These calculated values have been blurred a little, so none is exact.

Method: approximate r2SCAN with HSE06 band edges; property: Schottky barrier to the conduction band; structure: GaN(10-10) with a ZrMo<sub>2</sub> overlayer (remark: this method failed its lab check); value: about 0.56 eV.
Method: approximate hybrid DFT (HSE06); property: metastable (3+/2+) defect level below the bottom of the conduction band; structure: the S<sub>O</sub>-La<sub>Hf</sub> complex in monoclinic hafnium(IV) oxide (remark: the host may rearrange around La_Hf–S_O(+3); a level of La_Hf–S_O may be missing); value: 3.33 eV.
Evaluating the upper bound on the 3D migration barrier for Au<sub>i</sub> diffusion in polar orthorhombic hafnium(IV) oxide (1- charge state) (remark: In r2SCAN a form with the displaced host atom further from the guest, or the host further rearranged, lies up to 0.1 eV below the lowest compact form) with approximate DFT (r2SCAN) gives about 2.61 eV.
We report the approximate hybrid DFT (HSE06) binding energy (positive = bound) for neutral defects for Y on Al's site next to Zn on Al's site in wurtzite AlN (P63mc) as -0.07 eV.
Evaluating the energy on the substitutional site in the interior of Ge relative to the main interface site for Se in place of Ge at the interface of GaAs on Ge(001) (1.55×10¹⁴ per cm²) with approximate hybrid DFT (HSE06) gives about 0.53 eV.
For thallium occupying Ge or Si lattice sites at the interface of Si<sub>0.5</sub>Ge<sub>0.5</sub> on (111)-oriented silicon (sheet concentration of 1.95×10¹⁴ atoms/cm²) (remark: the alloy is an ordered stand-in), the energy change on moving the impurity from the main interface site to the Ge site in the bulk of Si<sub>0.5</sub>Ge<sub>0.5</sub> expected from approximate DFT (r2SCAN) is about 0.0 eV.
System: In0.125Ga0.875P/GaAs on GaAs(001); functional: approximate HSE06 with spin–orbit coupling; conduction band offset (GaAs relative to In<sub>0.125</sub>Ga<sub>0.875</sub>P): 0.01 eV.
Question: For the Ge<sub>La</sub>-Ge<sub>La</sub> complex in A-type lanthanum sesquioxide (remark: the host may rearrange around Ge_La–Ge_La(+3)), what is the (3+/2+) defect level above the top of the valence band in approximate hybrid DFT (HSE06)? Answer: about 0.3 eV.
For a Σ3 (110) twist grain boundary in Mo with O at interstitial site 2, the average segregation energy per defect at the approximate DFT (r2SCAN) level of theory is -1.48 eV.
For orthorhombic InS(100) on top of cubic LaAlO<sub>3</sub>(110), the conduction band offset (InS relative to LaAlO<sub>3</sub>) at the approximate r2SCAN+rVV10 with HSE06 band edges level of theory is -2.48 eV.
With the approximate DFT (r2SCAN) functional, the migration barrier in the (0 0 1) plane for Ta<sub>i</sub> diffusion in rhombohedral yttrium oxide fluoride (2+ charge state, unpaired electrons: 1) (remark: In r2SCAN the search met a form with two or more host atoms on other elements' sites, 2.2 eV under the path's top) works out to about 3.6 eV.
